Values estimated by a neural network for possibly hypothetical materials:

Task: estimate the ML-DFT (r2SCAN) result for the (001) surface of orthorhombic GaPtYLa in No. 38.
Answer: specific surface energy 0.9 J m-2